ML-DFT (r2SCAN) predicts that monoclinic Cs₆Si₇Ge₂N₁₄ (C2/m) has a lattice contribution to the thermal conductivity at 300 K (directional average, single isotope per element, r2SCAN + BTE) of 6.9 W m⁻¹ K⁻¹.
ML-r2SCAN+rVV10 predicts that cubic WFeSn (F4̄3m) (temperature: 300) has a lattice contribution to the thermal conductivity at 300 K (directional average, single isotope per element, r2SCAN + BTE) of 23.9 W m⁻¹ K⁻¹.
ML-r2SCAN+rVV10 gives rhombohedral Pt₂Cl₃F (R3̄) a lattice contribution to the thermal conductivity at 300 K (directional average, single isotope per element, r2SCAN + BTE) of 3.08 W m⁻¹ K⁻¹.
ML-DFT (r2SCAN) predicts that trigonal Li₃ErAs₂ (P3̄m1) has a lattice contribution to the thermal conductivity at 300 K (directional average, single isotope per element, r2SCAN + BTE) of 4.1 W m⁻¹ K⁻¹.
ML-r2SCAN+rVV10 gives triclinic AsTeSe₂ (P1) a lattice contribution to the thermal conductivity at 300 K (directional average, single isotope per element, r2SCAN + BTE) of 0.48 W m⁻¹ K⁻¹.
ML-DFT (r2SCAN) gives monoclinic Lu₄N₂S₃ (C2/m) (at 300 K) an isotopically pure lattice thermal conductivity of 9.3 W m⁻¹ K⁻¹.
ML-DFT (r2SCAN) predicts that cubic ordered ZnTe₀.₇₅S₀.₂₅ (P4̄3m) (at 300 K) has an isotopically pure lattice thermal conductivity of 11.5 W m⁻¹ K⁻¹.
ML-DFT (r2SCAN) predicts that monoclinic Fr₈Li₈Ti₃GeO₁₆ (C2) (at 300 K) has an isotopically pure lattice thermal conductivity of 0.68 W m⁻¹ K⁻¹.
ML-DFT (r2SCAN) predicts that cubic Sr₅Ge₄As₄P₂ (Pa3̄) (at 300 K) has an isotopically pure lattice thermal conductivity of 1.14 W m⁻¹ K⁻¹.
ML-DFT (r2SCAN) predicts that HgTlPbO4 (C2) has a lattice contribution to the thermal conductivity at 300 K (directional average, single isotope per element, r2SCAN + BTE) of 1.58 W m⁻¹ K⁻¹.
ML-r2SCAN+rVV10 predicts that triclinic Cr₂OS₂ (P1̄) has a lattice contribution to the thermal conductivity at 300 K (directional average, single isotope per element, r2SCAN + BTE) of 16.5 W m⁻¹ K⁻¹.
ML-DFT (r2SCAN) gives monoclinic La₂P₄O₁₃ (C2/c) (at 300 K) an isotopically pure lattice thermal conductivity of 1.87 W m⁻¹ K⁻¹.
ML-r2SCAN+rVV10 gives orthorhombic C₁₃H₁₂S₂ (P2₁2₁2) a lattice contribution to the thermal conductivity at 300 K (directional average, single isotope per element, r2SCAN + BTE) of 1.46 W m⁻¹ K⁻¹.
ML-r2SCAN+rVV10 predicts that orthorhombic Sr₂ZnSe₃ (Pnma) has a lattice contribution to the thermal conductivity at 300 K (directional average, single isotope per element, r2SCAN + BTE) of 1.67 W m⁻¹ K⁻¹.
ML-r2SCAN+rVV10 gives cubic Ag₃VSe₄ (P4̄3m) (at 300 K) an isotopically pure lattice thermal conductivity of 1.26 W m⁻¹ K⁻¹.
ML-r2SCAN+rVV10 gives triclinic MgMo₃S₄ (P1̄) (at 300 K) an isotopically pure lattice thermal conductivity of 2.13 W m⁻¹ K⁻¹.
ML-DFT (r2SCAN) gives LiP (P21/c) (at 300 K) an isotopically pure lattice thermal conductivity of 2.08 W m⁻¹ K⁻¹.
ML-r2SCAN+U predicts that AlZn2SbMo6O16 (P-1) (at 300 K) has an isotopically pure lattice thermal conductivity of 7.2 W m⁻¹ K⁻¹.
ML-r2SCAN+rVV10 gives orthorhombic AlIn₂GaSb₄ (Imm2) (at 300 K) an isotopically pure lattice thermal conductivity of 13.5 W m⁻¹ K⁻¹.
ML-DFT (r2SCAN) gives monoclinic Cd₃Ga₂Te₆ (C2) (temperature: 300) a lattice contribution to the thermal conductivity at 300 K (directional average, single isotope per element, r2SCAN + BTE) of 2.33 W m⁻¹ K⁻¹.
ML-r2SCAN+rVV10 predicts that orthorhombic Mg₃STe₂ (Cmc2₁) has a lattice contribution to the thermal conductivity at 300 K (directional average, single isotope per element, r2SCAN + BTE) of 6.5 W m⁻¹ K⁻¹.
ML-DFT (r2SCAN) predicts that monoclinic SrZn₁₅S₁₆ (P2₁) (at 300 K) has an isotopically pure lattice thermal conductivity of 7.3 W m⁻¹ K⁻¹.
ML-DFT (r2SCAN) gives Mg2ZnTe2N6 (R-3) a lattice contribution to the thermal conductivity at 300 K (directional average, single isotope per element, r2SCAN + BTE) of 7.0 W m⁻¹ K⁻¹.
ML-DFT (r2SCAN) gives SmScN2 (R-3m) (at 300 K) an isotopically pure lattice thermal conductivity of 8.5 W m⁻¹ K⁻¹.